C15H12N2O2S (space group P21) was studied in ML-r²SCAN+rVV10 shifted to the HSE06 gap, where its lowest photon energy with direct absorption coefficient α_dir ≥ 1 μm⁻¹ equals 3.63 eV.

Within ML-r²SCAN shifted to the HSE06 gap, BaCa3Sc6ZnO16 (space group C2) is found to have a lowest photon energy with direct absorption coefficient α_dir ≥ 1 μm⁻¹ of 4.06 eV.

RbKGeTe₂S (space group No. 12) was studied in ML-r²SCAN+rVV10 shifted to the HSE06 gap, where its lowest photon energy with direct absorption coefficient α_dir ≥ 1 μm⁻¹ equals 2.30 eV.

Within ML-r²SCAN+rVV10 shifted to the HSE06 gap, K₂SbCl₅ (space group No. 14) is found to have a lowest photon energy with direct absorption coefficient α_dir ≥ 1 μm⁻¹ of 4.39 eV.

Se₁₅H₉ClO₂ (space group No. 2) was studied in ML-r²SCAN+rVV10 shifted to the HSE06 gap, where its lowest photon energy with direct absorption coefficient α_dir ≥ 1 μm⁻¹ equals 2.49 eV.

Within ML-r²SCAN+rVV10 shifted to the HSE06 gap, SbCl5 (space group Pmmn) is found to have a lowest photon energy with direct absorption coefficient α_dir ≥ 1 μm⁻¹ of 3.11 eV.

Zr₂V₄CrGaO₁₃ (space group No. 186) was studied in ML-r²SCAN+U shifted to the HSE06 gap, where its lowest photon energy with direct absorption coefficient α_dir ≥ 1 μm⁻¹ equals 2.27 eV.

KAg₂BiS₃ (space group No. 2) was studied in ML-r²SCAN shifted to the HSE06 gap, where its lowest photon energy with direct absorption coefficient α_dir ≥ 1 μm⁻¹ equals 2.23 eV.

Within ML-r²SCAN+rVV10 shifted to the HSE06 gap, Cd(GdF₄)Cl (space group No. 9) is found to have a lowest photon energy with direct absorption coefficient α_dir ≥ 1 μm⁻¹ of 6.08 eV.

Within ML-r²SCAN shifted to the HSE06 gap, CuTiO₃ (copper titanate) (space group No. 14) is found to have a lowest photon energy with direct absorption coefficient α_dir ≥ 1 μm⁻¹ of 3.29 eV.

MgAu₂Br₈ (space group No. 97) was studied in ML-r²SCAN+rVV10 shifted to the HSE06 gap, where its lowest photon energy with direct absorption coefficient α_dir ≥ 1 μm⁻¹ equals 1.99 eV.

Within ML-r²SCAN shifted to the HSE06 gap, FrCsCr4O13 (space group Immm) is found to have a lowest photon energy with direct absorption coefficient α_dir ≥ 1 μm⁻¹ of 3.71 eV.

Within ML-r²SCAN shifted to the HSE06 gap, KScNiH₆ (space group No. 216) is found to have a lowest photon energy with direct absorption coefficient α_dir ≥ 1 μm⁻¹ of 2.28 eV.

BiInSe₃ (space group No. 15) was studied in ML-r²SCAN shifted to the HSE06 gap with spin–orbit coupling, where its lowest photon energy with direct absorption coefficient α_dir ≥ 1 μm⁻¹ equals 1.22 eV.

Fr₄Ba₃As₄ (space group No. 71) was studied in ML-r²SCAN shifted to the HSE06 gap, where its lowest photon energy with direct absorption coefficient α_dir ≥ 1 μm⁻¹ equals 1.30 eV.

NaTl(IO3)4 (space group Cc) was studied in ML-r²SCAN+rVV10 shifted to the HSE06 gap, where its lowest photon energy with direct absorption coefficient α_dir ≥ 1 μm⁻¹ equals 3.84 eV.